Values estimated by a neural network (not calculations):

| Formula | Space group | Functional | E [GPa] |
|---|---|---|---|
| Cr3Ni9Bi3As | P-3m1, trigonal | ML-r²SCAN | 83 |
| Y4Pt3 | R-3c, rhombohedral | ML-r²SCAN | 74 |
| KZn4As3 | P4/mmm, tetragonal | ML-r2SCAN+rVV10 | 54 |
| boron selenide | Cc, monoclinic | ML-r²SCAN | 126 |
| CrMo7O24 | R3 | ML-r2SCAN+U | 65 |
| Hf3ZrNb2Al2 | Pm | ML-r²SCAN | 147 |
| CoNiTi4 | I4_1/amd, tetragonal | ML-r²SCAN | 146 |
| Ti4SiC3 | R-3m, rhombohedral | ML-r²SCAN | 373 |